Machine-learning estimates, not calculations

InGaZnO4 [P2/m], Hf on Ga's site next to a vacancy of Ga, an ordered alloy by ML-predicted DFT-HSE06 (remark: shallow levels aren't counted) -> ε(-/2-) − E_v 1.37 eV